Machine-learning estimates, not calculations

Task: estimate the surrogate r2SCAN+rVV10 result for LuRh<sub>2</sub>(111) with an Au(111) overlayer.
Answer: interfacial work of separation 3.3 J/m²

Q: What does surrogate r2SCAN+rVV10 give for CoAl(110) on Ta3N5(110) (pseudobrookite structure) (remark: this method failed its lab check)?
A: The interfacial work of separation is 1.9 J/m².

Task: estimate the surrogate r2SCAN+rVV10 result for tetragonal BaTiO<sub>3</sub>(110) with a PbF<sub>2</sub>(110) overlayer.
Answer: interfacial work of separation 0.9 J/m²

Task: estimate the surrogate r2SCAN+rVV10 result for Li(111) with a TiSi<sub>2</sub>(010) (Fddd) overlayer.
Answer: interfacial work of separation 2 J/m²

Q: What does surrogate r2SCAN+rVV10 give for Ta<sub>2</sub>O<sub>5</sub>(110) with a TbMg(100) overlayer (remark: this method failed a lab check: work of separation)?
A: The interfacial work of separation is 2.7 J/m².

Task: estimate the surrogate r2SCAN+rVV10 result for MgGeAs<sub>2</sub>(110) with a NdSe(100) overlayer (remark: this method failed a lab check: work of separation).
Answer: interfacial work of separation 1.1 J/m²

Task: estimate the surrogate r2SCAN+rVV10 result for LaInO<sub>3</sub>(100) with a LiZnP(110) overlayer.
Answer: interfacial work of separation 1.4 J/m²

Q: What does surrogate r2SCAN+rVV10 give for CuScS<sub>2</sub>(11-20) with a SiC(100) (F-43m) overlayer?
A: The interfacial work of separation is 2.8 J/m².

Q: What does surrogate r2SCAN+rVV10 give for AlAs(110) with a RuAl(100) overlayer (remark: this method failed a lab check: work of separation)?
A: The interfacial work of separation is 4 J/m².

Task: estimate the surrogate r2SCAN+rVV10 result for WSe<sub>2</sub>(0001) with a La<sub>2</sub>O<sub>2</sub>S(0001) overlayer.
Answer: interfacial work of separation 0.3 J/m²

Q: What does surrogate r2SCAN+rVV10 give for TiAl<sub>3</sub>(101) with a CuAl(11-2) overlayer?
A: The interfacial work of separation is 3.1 J/m².

Q: What does surrogate r2SCAN+rVV10 give for Cu(111) with a Gd<sub>2</sub>BiO<sub>2</sub>(001) overlayer?
A: The interfacial work of separation is 2.4 J/m².

Task: estimate the surrogate r2SCAN+rVV10 result for TiN(100) with a CoB(001) overlayer.
Answer: interfacial work of separation 2.6 J/m²

Q: What does surrogate r2SCAN+rVV10 give for PtS(101) with a Co<sub>2</sub>FeAl(111) overlayer (remark: this method failed a lab check: work of separation)?
A: The interfacial work of separation is 2.8 J/m².

Task: estimate the surrogate r2SCAN+rVV10 result for Ca(100) with an YGe(010) overlayer.
Answer: interfacial work of separation 1.5 J/m²

Q: What does surrogate r2SCAN+rVV10 give for Bi<sub>2</sub>O<sub>2</sub>S(110) with a Bi<sub>4</sub>Se<sub>3</sub>(0001) overlayer (remark: this method failed a lab check: work of separation)?
A: The interfacial work of separation is 0.3 J/m².